# Neural-network predictions for materials that may not exist (not calculations)

[ML-r2SCAN] PtPd4Ru4 (#139): plasma energy = 5.22 eV
[ML-r2SCAN] Fe4Al2Si3 (#129): plasma energy = 2.38 eV
[ML-r2SCAN] Zr3Au2Al (Fd-3m): plasma energy = 1.70 eV
[ML-r2SCAN] BaMg4Pt3 (#123): plasma energy = 4.29 eV
[ML-r2SCAN] BaSc2In6 (#191): plasma energy = 4.02 eV
[ML-r2SCAN] Ti6Hg2O3 (#164): plasma energy = 2.64 eV
[ML-r2SCAN] SrSAl3 (#107): plasma energy = 4.35 eV
[ML-r2SCAN] Ti12ZnNi16Ge3Pd8 (#115): plasma energy = 2.55 eV
[ML-r2SCAN] Y2Ni2Si (#15): plasma energy = 2.54 eV
[ML-r2SCAN] Ba2NiZnN (P4/mmm): plasma energy = 3.68 eV
[ML-r2SCAN] Ba2PdAu3Al4 (#115): plasma energy = 4.16 eV
[ML-r2SCAN] Hf3SbN (#63): unscreened plasma frequency ω_p from the r²SCAN functional = 3.03 eV
[ML-r2SCAN] Mg3Zr8TiSi8Ru20 (#127): plasma energy = 2.99 eV
[ML-r2SCAN] Ta4Al4NiPd9 (#162): plasma energy = 3.35 eV
[ML-r2SCAN] Sc5OsZn4 (#19): plasma energy = 2.63 eV
[ML-r2SCAN] SrNi4Ga (#63): plasma energy = 3.12 eV
[ML-r2SCAN] MgHfAs2 (I41/amd): plasma energy = 2.12 eV
[ML-r2SCAN] Ti2TaVC4 (#10): plasma energy = 4.71 eV
[ML-r2SCAN] Mg2Au3Ag2 (#123): plasma energy = 7.52 eV
[ML-r2SCAN] Nb2VPt (#123): plasma energy = 4.81 eV
[ML-r2SCAN] ZrTiOs2 (#225): plasma energy = 3.22 eV
[ML-r2SCAN] CoZr6Sn (#123): plasma energy = 2.63 eV
[ML-r2SCAN] Sc12Fe6Si (#147): plasma energy = 1.44 eV
[ML-r2SCAN] Sc3Ag (#71): plasma energy = 3.00 eV
[ML-r2SCAN] HfZrSc2In7W6 (P6/mmm): plasma energy = 3.02 eV
[ML-r2SCAN] Ca7La2Si2Pt4 (#139): plasma energy = 2.08 eV
[ML-r2SCAN] Y2Mg15Al2 (R-3m): plasma energy = 3.39 eV
[ML-r2SCAN] Ba9LaAl3Ge6Pd (#81): plasma energy = 0.96 eV
[ML-r2SCAN] Zr4Zn8AgSn5Pd2 (#174): plasma energy = 2.64 eV
[ML-r2SCAN] Pd4Te (#43): plasma energy = 3.28 eV
[ML-r2SCAN] Y3Mg2RuPt2Zn (#166): plasma energy = 3.31 eV
[ML-r2SCAN] YZr5Ru6 (Cmmm): plasma energy = 4.76 eV